Properties predicted by machine learning (not simulated directly):

Task: estimate the ML-r²SCAN+rVV10 result for amorphous Ge30Te44Se26 (remark: a learned potential made the glass).
Answer: formation energy -0.04 eV/atom

Q: What does ML-r²SCAN+rVV10 give for amorphous Si0.53C0.25N0.22 (mass density 2.736 g cm⁻³) (remark: a learned potential made the glass)?
A: The formation energy is -0.23 eV/atom.

Task: estimate the ML-r²SCAN+rVV10 result for amorphous Y2O3-La2O3-BaO-SiO2 (27.6 mol% La2O3, 15.5 mol% BaO and 12.1 mol% SiO2, balance Y2O3) (remark: a learned potential made the glass).
Answer: formation energy -3.67 eV/atom

Task: estimate the ML-r2SCAN result for amorphous Hf13N15Si72 (remark: a learned potential made the glass).
Answer: formation energy -0.15 eV/atom

Task: estimate the ML-r2SCAN result for Au35Ni37P28 glass (remark: a learned potential made the glass).
Answer: formation energy -0.16 eV/atom

Q: What does ML-r²SCAN+rVV10 give for amorphous La0.51Te0.49OxNy (N/(N+O) = 0.19) (remark: a learned potential made the glass)?
A: The formation energy is -2.22 eV/atom.

Task: estimate the ML-r²SCAN+rVV10 result for amorphous Si0.66Ge0.22Al0.12OxNy (N/(N+O) = 0.86) (remark: a learned potential made the glass).
Answer: formation energy -1.14 eV/atom

Task: estimate the ML-r²SCAN+rVV10 result for amorphous Si68Ge21Ti11 oxide (remark: a learned potential made the glass).
Answer: formation energy -2.74 eV/atom

Task: estimate the ML-r²SCAN+rVV10 result for amorphous SiO2-B2O3-La2O3-P2O5 (12 mol% B2O3, 7.6 mol% La2O3 and 7 mol% P2O5, balance SiO2) (remark: a learned potential made the glass).
Answer: formation energy -2.92 eV/atom

Q: What does ML-r²SCAN+rVV10 give for amorphous Al4H33Ni60O3 (mass density 1.916 g cm⁻³) (remark: a learned potential made the glass)?
A: The formation energy is 0.03 eV/atom.

Q: What does ML-r²SCAN+rVV10 give for amorphous Hf0.57Zr0.28Si0.15O2 (remark: a learned potential made the glass)?
A: The formation energy is -3.59 eV/atom.

Task: estimate the ML-r²SCAN+rVV10 result for amorphous Si68La32 oxide (remark: a learned potential made the glass).
Answer: formation energy -3.26 eV/atom

Q: What does ML-r²SCAN+rVV10 give for amorphous Al63Sc28Hf9 oxide (remark: a learned potential made the glass)?
A: The formation energy is -3.44 eV/atom.

Q: What does ML-r²SCAN+rVV10 give for amorphous Ga21Al29Se50 (remark: a learned potential made the glass)?
A: The formation energy is -0.74 eV/atom.

Q: What does ML-r²SCAN+rVV10 give for amorphous HfO2-Y2O3-Lu2O3 (25.3 mol% Y2O3 and 4.5 mol% Lu2O3, balance HfO2) (remark: a learned potential made the glass)?
A: The formation energy is -3.77 eV/atom.

Q: What does ML-r²SCAN+rVV10 give for amorphous Y0.95Si0.05O1.525 (remark: a learned potential made the glass)?
A: The formation energy is -3.77 eV/atom.